Surrogate-model predictions

cubic RuAl(111) with a TiSi2(001) [Fddd] overlayer by surrogate r²SCAN+rVV10 → work of separation 5.3 J/m²
cubic LaB6(111) with a bcc Cr(100) overlayer by surrogate r²SCAN+rVV10 → work of separation 2.1 J/m²
hexagonal Co(0001) with a tetragonal CoPt(100) overlayer by surrogate r²SCAN+rVV10 → work of separation 4.1 J/m²
CrB-type TaB(111) with an anti-ThCr2Si2-type Gd2BiO2(001) overlayer by surrogate r²SCAN+rVV10 → work of separation 2.7 J/m²
trigonal GaPO4(0001) with a hexagonal MoP(0001) overlayer by surrogate r²SCAN+rVV10 (remark: this method failed a lab check: work of separation) → work of separation 2.7 J/m²
fcc Cu(100) with an orthorhombic Cu3Sn(001) overlayer by surrogate r²SCAN+rVV10 → work of separation 2.5 J/m²
Zr(0001) bonded to Re-terminated rhenium diboride-structured ReB2(0001) by surrogate r²SCAN+rVV10 (remark: this method has passed no lab check, and failed one on pairs that react) → work of separation 4.8 J/m²
tetragonal MgF2(100) with a rutile-type CoF2(100) overlayer by surrogate r²SCAN+rVV10 → work of separation 1.7 J/m²
Zn(0001) bonded to B-terminated rhombohedral MoB2-structured MoB2(0001) by surrogate r²SCAN+rVV10 (remark: this method has passed no lab check, and failed one on pairs that react) → work of separation 1.7 J/m²
B35 CoSn(0001) with a tetragonal FePd(101) overlayer by surrogate r²SCAN+rVV10 → work of separation 3.9 J/m²
Rh(111) on TaN(110) (rock salt structure) by surrogate r²SCAN+rVV10 (remark: this method has passed no lab check, and failed one on pairs that react) → work of separation 4.5 J/m²
CsCl-type TiRe(100) with a trigonal PtSe2(0001) overlayer by surrogate r²SCAN+rVV10 → work of separation 2.8 J/m²
hexagonal Co(0001) with a hexagonal SrPd5(0001) overlayer by surrogate r²SCAN+rVV10 → work of separation 3.3 J/m²
Sb(0001) bonded to CrB-structured YSi(010) by surrogate r²SCAN+rVV10 (remark: this method has passed no lab check, and failed one on pairs that react) → work of separation 1.2 J/m²
Fm-3m TbAs(100) on P4/nmm CaHBr(001) by surrogate r²SCAN+rVV10 (remark: this method failed a lab check: work of separation) → work of separation 0.3 J/m²